Machine-learning estimates, not calculations

| Crystal | Case | Functional | Migration enthalpy [eV] |
|---|---|---|---|
| 3C-SiC | Ca on interstitial sites, q = +2 | ML-estimated r2SCAN | 2.24 |